Estimates, from a fitted model

Columns: ML-estimated coefficient of linear thermal expansion [10⁻⁶/K]; ML-estimated formation enthalpy [eV/atom]; ML-estimated Debye temperature Θ_D [kelvins]; ML-estimated atomic volume Ω [Å³/atom]
Br1 Cl1 50.4, -0.12, 130, 30.6
NaPr2TmNb2O10 10.6, -3.32, 420, 13.26